## orthorhombic Pt3In2Ga [Cmcm]
ML-DFT-r2SCAN results
reflectance (650 nm): 58.8 %

## orthorhombic ScNiIr2B2 [Cmmm]
ML-DFT-r2SCAN results
interband ε2 (2 eV): 21.0

## tetragonal Ca3Ag5 [I4/m]
ML-DFT-r2SCAN results
volume: 23.4 Å³ per atom

## hexagonal NbPo2 [P63/mmc]
ML-r²SCAN+rVV10 results
estimated band gap with spin-orbit coupling: 0.00 eV